compound  functional  remark  valence-band edge of GaAs0.875Sb0.125 above that of Ge [eV]
interface of GaAs0.875Sb0.125 with Ge on a (001) Si substrate  ML-HSE06 + spin-orbit coupling  this method failed a lab check  -0.37